Estimates, from a fitted model

For each compound: ML-estimated band gap energy [electron volts]; ML-estimated melting point T_m [K]; ML-estimated thermal conductivity [W/(cm K)]; ML-estimated hardness [HV]; ML-estimated characteristic Debye temperature [K]
Mo4Cr2Li2Rb8O23: 3.3 981 0.0126 194 242
Sn3.2Ba0.8TeSe3: 0.72 1115 0.0054 108 192
V3K4S9: 1.3 956 0.0123 142 216
Ti0.95V0.05O2: 3.1 2000 0.057 813 709
K3As2H7O10: 5.3 656 0.0121 127 307
CoSm2NaO6: 1.5 1577 0.0233 829 394
MgIn2Te4: 1.6 1057 0.0136 159 167
Lu2SBr2O11: 5.2 964 0.0145 351 275
Cr0.92Ga0.08AgF2Se6: 1.2 740 0.0074 193 184
Sr0.98Nb0.02Sc12O19: 5.6 2469 0.058 1211 660
Bi3.8Sb0.2ClI3O4: 1.8 908 0.0083 136 155
R-3m CsTbSe2: 2.9 1720 0.0163 169 204
Ga0.96Al0.04O2: 4.5 1587 0.085 1066 550
Sr0.85Ba0.15Cl2: 7.4 1083 0.0120 60 233
Eu0.75Ba0.2Fe0.8Ni0.25O3: 2.0 1734 0.0327 1002 429
GaTl3S6: 1.9 775 0.0060 111 168
P-1 ZnMoSe4: 1.4 1083 0.0253 203 193
EuMgGeSe4: 2.1 1221 0.0112 223 215
EuSe0.2S0.8: 1.8 2186 0.0260 253 257
Rb2Sn2Zn3S8: 2.8 1092 0.0111 205 217
BaFe1.79Se2.4O0.6: 0.50 1383 0.0131 212 211
Sn0.01Te0.01Pb0.99Se0.99: 0.19 1321 0.0151 51 168
S0.6Se0.4: 2.2 396 0.0184 50 158
K2TiCu2Te0.2S3.8: 2.0 1267 0.0128 277 275
Nd6Zn2Te11: 0.9 1525 0.0084 230 199
P21 MoNi2SeO7: 2.7 1212 0.0230 550 383
P-4 Cd12Ge17Sm8O58: 3.9 1593 0.0247 672 366
P4/mnc Tl2SBr6: 2.1 626 0.0052 60 121
Rb2IrTb2Se6: 1.5 1428 0.0107 201 185
Tl6Co(TeO5)2: 2.2 985 0.0090 253 190
I23 Tb12GeO20: 5.2 2317 0.0261 910 409
P-62m MnAsP: 0.28 1179 0.058 805 483